## La3RhSr (Pm-3m, cubic)
ML-r2SCAN results
interband ε2 (1 eV): 28.8

## CuGa2SrZn (I-4m2, tetragonal)
ML-r2SCAN results
interband ε2 (1 eV): 17.5